# Estimates from a network trained on simulations for possibly hypothetical materials (not simulated directly)

ML-r2SCAN + spin-orbit coupling gives HgGa4P4Se (R3m) a valence-band spin splitting of 0.05 meV.
ML-r2SCAN + spin-orbit coupling predicts that Ba₂SrC₆O₆N₆ (R3̄, rhombohedral) has a valence-band spin splitting of 0.00 meV.
ML-r2SCAN + spin-orbit coupling predicts that TlAlS₃ (P2₁, monoclinic) has a valence-band spin splitting of 9.50 meV.
ML-r2SCAN + spin-orbit coupling predicts that K₂Mg₃Be₆Tl₄Br₂₄ (Cc, monoclinic) has a valence-band spin splitting of 10.56 meV.
ML-r2SCAN + spin-orbit coupling predicts that Si14H16Cl2S2O6 (P-1) has a valence-band spin splitting of 0.00 meV.
ML-r2SCAN + spin-orbit coupling predicts that barium thioaluminate (BaAl₂S₄) (Fddd, orthorhombic) has a valence-band spin splitting of 0.00 meV.
ML-r2SCAN + spin-orbit coupling gives Tl9GdTe6 (I4/m) a valence-band spin splitting of 0.00 meV.
ML-r2SCAN + spin-orbit coupling gives SrGaF₅ (P2₁2₁2₁, orthorhombic) a valence-band spin splitting of 0.26 meV.
ML-r2SCAN + spin-orbit coupling predicts that Cs2KHfOF5 (Pmn21) has a valence-band spin splitting of 0.08 meV.
ML-r2SCAN + spin-orbit coupling gives C₄H₁₀I₃SeZr (P1̄, triclinic) a valence-band spin splitting of 0.00 meV.
ML-r2SCAN + spin-orbit coupling gives C₅H₈LiNO₄ (P2₁2₁2₁, orthorhombic) a valence-band spin splitting of 0.01 meV.
ML-r2SCAN + spin-orbit coupling gives C6H12Y2O5 (C2/c) a valence-band spin splitting of 0.00 meV.
ML-r2SCAN + spin-orbit coupling predicts that AgAl(SO4)2 (C2/m) has a valence-band spin splitting of 0.00 meV.
ML-r2SCAN + spin-orbit coupling gives barium fluoroiodide (BaIF) (P4/nmm, tetragonal) a valence-band spin splitting of 0.00 meV.
ML-r2SCAN + spin-orbit coupling gives Ga₈H₆N₂F₆ (P2₁/c, monoclinic) a valence-band spin splitting of 0.00 meV.
ML-r2SCAN + spin-orbit coupling predicts that Rb2KTlCl6 (Fm-3m) has a valence-band spin splitting of 0.00 meV.